Neural-network predictions (not calculations):

K in Pt at 400 K; ML-r2SCAN; Gibbs energy of GB segregation: -1.37 eV
O-doped Ir at 550 K; ML-r2SCAN; Gibbs energy of GB segregation: -1.41 eV
Cr-doped Ag at 900 K; ML-r2SCAN; Gibbs energy of GB segregation: -0.03 eV
Nb-doped Au at 800 K; ML-r2SCAN; Gibbs energy of GB segregation: -0.19 eV
S-doped Au at 450 K; ML-r2SCAN; Gibbs energy of GB segregation: -0.71 eV
Hg-doped Ta at 750 K; ML-r2SCAN; Gibbs energy of GB segregation: -0.48 eV
Se in Ru at 450 K; ML-r2SCAN; Gibbs energy of GB segregation: -1.26 eV
La-doped Al at 750 K; ML-r2SCAN; Gibbs energy of GB segregation: -1.79 eV
I in Au at 700 K; ML-r2SCAN; Gibbs energy of GB segregation: -0.67 eV
Mg-doped Ti at 800 K; ML-r2SCAN; Gibbs energy of GB segregation: -0.17 eV
Hf in Pt at 550 K; ML-r2SCAN; Gibbs energy of GB segregation: -0.06 eV
V in Ti at 400 K; ML-r2SCAN; Gibbs energy of GB segregation: -0.23 eV
N-doped Mo at 550 K; ML-r2SCAN; Gibbs energy of GB segregation: -2.17 eV
Sr-doped Ag at 650 K; ML-r2SCAN; Gibbs energy of GB segregation: -0.89 eV
K-doped Au at 500 K; ML-r2SCAN; Gibbs energy of GB segregation: -1.00 eV
Sn in Ag at 750 K; ML-r2SCAN; Gibbs energy of GB segregation: -0.13 eV
sulfur in hexagonal close-packed cobalt at 500 K; ML-r2SCAN; Gibbs energy of GB segregation: -0.98 eV
Se-doped Mo at 450 K; ML-r2SCAN; Gibbs energy of GB segregation: -1.52 eV
Zr-doped Ni at 750 K; ML-r2SCAN; Gibbs energy of GB segregation: -1.12 eV
La-doped Ti at 700 K; ML-r2SCAN; Gibbs energy of GB segregation: -0.43 eV
Re-doped Cu at 500 K; ML-r2SCAN; Gibbs energy of GB segregation: -0.26 eV
Be-doped Al at 750 K; ML-r2SCAN; Gibbs energy of GB segregation: -0.37 eV
I-doped Au at 800 K; ML-r2SCAN; Gibbs energy of GB segregation: -0.66 eV
Li-doped Pd at 750 K; ML-r2SCAN; Gibbs energy of GB segregation: -0.01 eV